Estimates for ideal, clean interfaces

formula	theory	remark	interface separation energy [J/m2]
Pm-3m ThTe(110) on I-42d ZnGeAs2(110)	surrogate r2SCAN+rVV10	this method failed a lab check: work of separation	1.7
MgO2H2(0001)/rhombohedral MoS2(0001) interface	surrogate r2SCAN+rVV10	-	0.3
NiS(02-21)/Ta2B(001) interface	surrogate r2SCAN+rVV10	-	4.2
CdSiAs2(110)/NaBr(100) interface	surrogate r2SCAN+rVV10	-	0.2
AuSn(10-10)/VN(100) interface	surrogate r2SCAN+rVV10	-	1
Cr3Si(100)/YZn(100) interface	surrogate r2SCAN+rVV10	-	3.4
NbTe4(100)/TbTe(100) interface	surrogate r2SCAN+rVV10	-	0.9
Fd-3m PrPt2(100) on P4mm BaTiO3(100)	surrogate r2SCAN+rVV10	this method failed a lab check: work of separation	2.7